Compound & Space group & Functional & Estimated bandgap [eV] \\
\hline
BiK2MgO4 & P21/m & ML-r2SCAN+rVV10 & 0.00 \\